Ga4Ge3Se3S6 in P-421m by ML-r2SCAN → formation energy -0.58 eV atom⁻¹
CsNdSiS4 in No. 4 by ML-r²SCAN and r²SCAN+rVV10 → static ε_r 9.0
trigonal PdTe2 (0001) on a trigonal La2O3 (0001) substrate, fit 2 by ML-r²SCAN+rVV10 (remark: this method failed a lab check) → work of separation W_sep 0.41 J m-2
CuBe2CoO4 in No. 188 by ML-r2SCAN → hole effective mass m_h* 4.4 m0
monolayer WSe2 on Ni(111) by ML-r²SCAN+rVV10 → energy per unit area to separate the interface into unrelaxed slabs 1.07 J m-2
YZrGe4 in Amm2, Ge migration by the vacancy mechanism, path: the easiest by ML-r²SCAN on a learned potential's paths → E_m 0.36 eV
La3Cu2Sn2(001) in No. 71 by ML-r2SCAN → surface energy 0.65 J m-2
Cs5Cu4V3S12 in P222, (111) surface by ML-r2SCAN → surface energy 0.19 J m-2
AgCaAlS3 in No. 9 by ML-DD-RSH-CAM with spin-orbit coupling → estimated bandgap energy 4.05 eV
MgZrO3 in No. 161 by ML-r2SCAN → B_0 165 GPa
ErPt4Au(100) in No. 216 by ML-r2SCAN → work function 4.88 eV
Pb2Sb2O7 in No. 36, temperature: 300 by ML-r2SCAN → average LTC at 300 K excluding isotope scattering, from r2SCAN Boltzmann transport calculations 1.51 W m-1 K-1